Estimates only: a machine-learned model predicted what each named method would give, and no value below is a calculation or measurement. Some random noise has been added.

This section concerns H at an interstitial site at the interface between Mo$_{3}$Si (A15) and Ge(001) (remark: an idealized interface), whose segregation energy (dopant energy at the best interface site minus that inside the semiconductor) in ML-DFT-r2SCAN is about -1.2 eV.
With ML-DFT-r2SCAN, the segregation energy per dopant atom for C at a site normally held by Si located at the Si(110)/V$_{3}$Si boundary (remark: an idealized interface) is about -0.5 eV.
With ML-DFT-r2SCAN, the segregation energy per atom (most stable interface position minus a position inside the semiconductor) for one Mn atom in an interstitial position in the interfacial region of Pt$_{3}$Sn (relaxed from COD 1523555)/Ge(110) (remark: an idealized interface) is about -3.1 eV.
Note that the ML-DFT-r2SCAN dopant segregation energy for a single Mo interstitial at the buried interface of V$_{3}$Pd-covered Si(110) (remark: an idealized interface) is -2.8 eV.
For an interstitial N atom at the plane of contact between WC and Si(001) (remark: an idealized interface), the ML-DFT-r2SCAN best-site segregation energy is -2.1 eV.
System: an interstitial W atom at the Ge(111) face beneath a layer of LaPt$_{2}$ (remark: an idealized interface); functional: ML-DFT-r2SCAN; segregation energy (best interface site versus semiconductor bulk, negative values favour pile-up): about -2.7 eV.
Within ML-DFT-r2SCAN, the segregation energy for one Hf atom in an interstitial position at an interface site in the YNi/Si(001) stack (remark: an idealized interface) comes to about -2.9 eV.
With the ML-DFT-r2SCAN functional, the interfacial dopant segregation energy for an extra Al atom between lattice sites in the interfacial region of ScRu/Ge(001) (remark: an idealized interface) works out to about -2.54 eV.
The short answer is that the ML-DFT-r2SCAN minimum segregation energy (interface minus semiconductor interior, at the most favourable site) for a single In atom replacing Si at the buried interface of TiSb-covered Si(001) (remark: an idealized interface) is -1.2 eV.
Within the ML-DFT-r2SCAN approximation, the segregation energy per atom (most stable interface position minus a position inside the semiconductor) for the Cu_i defect at the SiGe(001) face beneath a layer of amorphous La$_{0.6}$Sc$_{0.4}$O$_{1.5}$ (remark: an idealized interface; a learned potential made the glass) takes the value -1.3 eV.
Estimated bulk-to-interface segregation energy for In substituting for Si at the junction of TiIr$_{3}$ (relaxed from COD 1523588) and Si(001) (remark: an idealized interface) (ML-DFT-r2SCAN): -0.8 eV.
